Lu2ScGaO6 (lutetium scandium gallium oxide) (space group P2_1/c, monoclinic) was studied in ML-DFT (r2SCAN), where its estimated E_gap equals 5.31 eV.